Surrogate-model predictions

At the ML-predicted r2SCAN+rVV10 level, WC(10-10) (P-6m2) on top of Ta3N5(023) (Cmcm) (remark: this method failed a lab check: work of separation) shows a work of separation of 2.24 J/m^2.
According to ML-predicted r2SCAN+rVV10, Pt2Ge3(100) (Pnma) on top of PtTe(0001) (R-3m) has a work of separation of 1.32 J/m^2.